Task: estimate the ML-r2SCAN+U and HSE06 result for FeP2Se4 (Cm).
Answer: band center of the strongest IR absorption 353 cm-1

Q: What does ML-r2SCAN shifted to the HSE06 gap give for tetragonal Na<sub>2</sub>CaPaF<sub>8</sub> (I-4)?
A: The Abbe number is 75.